Predictions of a model fitted to DFT:

ML-r²SCAN run on Al₃Mn₂V₃ (space group Pmmm) finished: elastic modulus c44 = 112.6 GPa
ML-r²SCAN run on HfMn₂Mo (space group P4/mmm) finished: elastic modulus c44 = 70.5 GPa
ML-r²SCAN run on GeSY₂ (space group I4₁/amd) finished: elastic modulus c44 = 39.0 GPa
ML-r2SCAN+U run on perovskite CoF₃Tl finished: elastic modulus c44 = 38.4 GPa